Machine-learning estimates, not calculations

[ML-hybrid DFT (HSE06)] Si, I_{Si}-Oᵢ pair: binding energy (positive if they attract) (I_Si(+2) + O_i(0) → I_Si–O_i(+2)) = 0.17 eV